Surrogate-model predictions

At the surrogate HSE06 level, Be on Si's site next to In on C's site in 3C-SiC [F-43m] shows a binding energy Eb for Be_Si′ + In_C^• ⇌ (Be_Si-In_C)^× (> 0 is attractive) of 3.19 eV.
According to ML-predicted HSE06, Ga on W's site next to interstitial C in 2H-WS2 [P63/mmc] has a binding energy Eb for Ga_W′′ + C_i^• ⇌ (Ga_W-C_i)′ (> 0 is attractive) of 2.94 eV.
At the ML-HSE06 level, the complex formed by Cl on a lattice site and Pd on a lattice site (Cl_Si–Pd_Si) in diamond cubic Si shows a binding energy Eb for EF at midgap (> 0 is attractive) of 1.96 eV.
At the ML-estimated HSE06 level, Cl on N's site next to S on N's site in Si2N2O [Cmc21] shows a binding energy Eb for Cl_N^•• + S_N^• ⇌ (Cl_N-S_N)^••• (> 0 is attractive) of -1.15 eV.
At the ML-HSE06 level, the complex formed by a substitutional S impurity at the O site and a substitutional Zn impurity at the Sn site (S_O–Zn_Sn) in rutile SnO2 [P42/mnm] shows a binding energy Eb for S_O^•••• + Zn_Sn^• ⇌ (S_O-Zn_Sn)^••••• (> 0 is attractive) of 4.75 eV.
At the ML-HSE06 level, the complex formed by a substitutional Ag impurity at the Mg site and a substitutional Ga impurity at the Mg site (Ag_Mg–Ga_Mg) in rock-salt MgO shows a binding energy Eb for Ag_Mg′ + Ga_Mg^• ⇌ (Ag_Mg-Ga_Mg)^× (> 0 is attractive) of 0.5 eV.
At the ML-estimated HSE06 level, C on O's site next to Hf on Ti's site in tetragonal SrTiO3 [I4/mcm] shows a binding energy Eb for C_O′′ + Hf_Ti^× ⇌ (C_O-Hf_Ti)′′ (> 0 is attractive) of -0.33 eV.
At the surrogate HSE06 level, the complex formed by a substitutional Cl impurity at the O site and the Zn self-interstitial (Cl_O–Zn_i) in B4 ZnO shows a binding energy Eb for Cl_O^• + Zn_i^•• ⇌ (Cl_O-Zn_i)^••• (> 0 is attractive) of -1.07 eV.
At the ML-HSE06 level, the complex formed by a substitutional S impurity at the N site and a substitutional Y impurity at the B site (S_N–Y_B) in c-BN shows a binding energy Eb for S_N^• + Y_B^• ⇌ (S_N-Y_B)^•• (> 0 is attractive) of -0.41 eV.
According to ML-HSE06, the complex formed by C on a lattice site and a Mn interstitial (C_Ge–Mn_i) in diamond-cubic Ge has a binding energy Eb for neutral pair from neutral constituents (> 0 is attractive) of 0.36 eV.
According to ML-predicted HSE06, the complex formed by a substitutional Cd impurity at the Ga site and a substitutional Sn impurity at the Ga site (Cd_Ga–Sn_Ga) in zinc-blende GaP has a binding energy Eb for EF at midgap (> 0 is attractive) of 0.34 eV.
At the ML-predicted HSE06 level, N on S's site next to a vacancy of Mo in 2H-MoS2 [P63/mmc] shows a binding energy Eb for N_S′ + Vac_Mo′′ ⇌ (N_S-Vac_Mo)′′′ (> 0 is attractive) of -0.59 eV.
According to ML-estimated HSE06, As on O's site next to Ca on Zr's site in ZrSiO4 [I41/amd] has a binding energy Eb for As_O^••••• + Ca_Zr′′ ⇌ (As_O-Ca_Zr)^••• (> 0 is attractive) of 3.69 eV.
At the estimated HSE06 level, the complex formed by a substitutional F impurity at the O site and a substitutional N impurity at the O site (F_O–N_O) in wurtzite BeO shows a binding energy Eb for F_O′ + N_O′ ⇌ (F_O-N_O)′′ (> 0 is attractive) of -0.26 eV.
At the ML-estimated HSE06 level, the complex formed by a substitutional Li impurity at the Ga site and a substitutional P impurity at the O site (Li_Ga–P_O) in indium gallium zinc oxide (InGaZnO4) [P2/m] (ordered alloy) shows a binding energy Eb for Li_Ga′′ + P_O^• ⇌ (Li_Ga-P_O)′ (> 0 is attractive) of 1.4 eV.
At the estimated HSE06 level, Ga on Si's site next to interstitial Be in beta-Si3N4 [P63/m] shows a binding energy Eb for EF at the CBM (> 0 is attractive) of -0.46 eV.
At the surrogate HSE06 level, the complex formed by a substitutional Hf impurity at the Cu site and a Cu vacancy defect (Hf_Cu–Vac_Cu) in cuprite Cu2O shows a binding energy Eb for Hf_Cu^• + Vac_Cu′ ⇌ (Hf_Cu-Vac_Cu)^× (> 0 is attractive) of 0.96 eV.
According to ML-HSE06, the complex formed by an O vacancy defect and the Ga self-interstitial (Vac_O–Ga_i) in β-Ga2O3 [C2/m] has a binding energy Eb for Vac_O^× + Ga_i^• + 2 e⁻ ⇌ (Vac_O-Ga_i)′ (> 0 is attractive) of 1.13 eV.
According to surrogate HSE06, the complex formed by a substitutional Sc impurity at the Hf site and a Zr vacancy defect (Sc_Hf–Vac_Zr) in hafnium zirconium oxide (HfZrO4) [Pc] (ordered alloy) has a binding energy Eb for neutral pair from neutral constituents (> 0 is attractive) of 0.74 eV.
According to ML-predicted HSE06, the complex formed by a substitutional Si impurity at the Al site and a substitutional Ti impurity at the Al site (Si_Al–Ti_Al) in θ-Al2O3 [C2/m] has a binding energy Eb for Si_Al′ + Ti_Al′ ⇌ (Si_Al-Ti_Al)′′ (> 0 is attractive) of 0.12 eV.
At the estimated HSE06 level, the complex formed by a substitutional Ag impurity at the Ti site and a substitutional Y impurity at the Ti site (Ag_Ti–Y_Ti) in anatase TiO2 shows a binding energy Eb for neutral pair from neutral constituents (> 0 is attractive) of 0.51 eV.
According to estimated HSE06, Cl on F's site next to interstitial Li in CaF2 [Fm-3m] has a binding energy Eb for Cl_F^• + Li_i^• ⇌ (Cl_F-Li_i)^•• (> 0 is attractive) of -0.23 eV.
At the ML-estimated HSE06 level, Nb on Ge's site next to O on Ge's site in rutile GeO2 [P42/mnm] shows a binding energy Eb for Nb_Ge^• + O_Ge^• ⇌ (Nb_Ge-O_Ge)^•• (> 0 is attractive) of 0.34 eV.
At the ML-HSE06 level, Al on C's site next to interstitial F in C [Fd-3m] shows a binding energy Eb for EF at the CBM (> 0 is attractive) of -0.97 eV.
At the surrogate HSE06 level, the complex formed by a substitutional Sb impurity at the Zn site and a Cr interstitial (Sb_Zn–Cr_i) in zinc-blende ZnS [F-43m] shows a binding energy Eb for EF at the VBM (> 0 is attractive) of -0.86 eV.
According to ML-HSE06, the complex formed by a substitutional C impurity at the O site and a substitutional Fe impurity at the Zr site (C_O–Fe_Zr) in baddeleyite (ZrO2) has a binding energy Eb for neutral pair from neutral constituents (> 0 is attractive) of 3.76 eV.
At the surrogate HSE06 level, K on Hf's site next to interstitial O in monoclinic HfO2 [P21/c] shows a binding energy Eb for K_Hf′′′ + O_i^× ⇌ (K_Hf-O_i)′′′ (> 0 is attractive) of 0.96 eV.
According to estimated HSE06, the complex formed by a substitutional Cd impurity at the Ga site and an O interstitial (Cd_Ga–O_i) in wurtzite GaN [P63mc] has a binding energy Eb for Cd_Ga^× + O_i^× ⇌ (Cd_Ga-O_i)^× (> 0 is attractive) of 0.73 eV.
At the ML-estimated HSE06 level, the complex formed by a Sn vacancy defect and a Cl interstitial (Vac_Sn–Cl_i) in alpha-SnO shows a binding energy Eb for Vac_Sn′′ + Cl_i^• + h⁺ ⇌ (Vac_Sn-Cl_i)^× (> 0 is attractive) of 1.97 eV.
According to ML-estimated HSE06, the complex formed by a substitutional P impurity at the In site and a H interstitial (P_In–H_i) in bixbyite In2O3 has a binding energy Eb for P_In^•• + H_i^• ⇌ (P_In-H_i)^••• (> 0 is attractive) of 0.14 eV.
According to estimated HSE06, the complex formed by a substitutional Cl impurity at the O site and a substitutional Zn impurity at the Y site (Cl_O–Zn_Y) in cubic Y2O3 has a binding energy Eb for Cl_O^••• + Zn_Y^• ⇌ (Cl_O-Zn_Y)^•••• (> 0 is attractive) of 1.48 eV.
At the ML-HSE06 level, the complex formed by a substitutional Te impurity at the P site and a Mn interstitial (Te_P–Mn_i) in cubic InP [F-43m] shows a binding energy Eb for Te_P^• + Mn_i^• ⇌ (Te_P-Mn_i)^•• (> 0 is attractive) of -0.28 eV.